ML-r2SCAN with HSE06's shift gives amorphous Si91Ta9 oxide (remark: a learned potential made the glass; this method failed a lab check) a predicted Tauc gap energy E_T of 6.1 eV.
ML-r2SCAN with HSE06's shift predicts that a-Ag–Ge–Te (4 at.% Ag, 60 at.% Ge and 36 at.% Te) (remark: a learned potential made the glass; this method failed a lab check) has a predicted Tauc gap energy E_T of 0.3 eV.
ML-r2SCAN with HSE06's shift predicts that a-LaSrZrTiOx (La:Sr:Zr:Ti = 47:28:19:6) (remark: a learned potential made the glass; this method failed a lab check) has a predicted Tauc gap energy E_T of 4.8 eV.
ML-r2SCAN with HSE06's shift predicts that a-Ge–Te–Se (29 at.% Ge, 48 at.% Te and 23 at.% Se) (remark: a learned potential made the glass; this method failed a lab check) has a predicted Tauc gap energy E_T of 0.8 eV.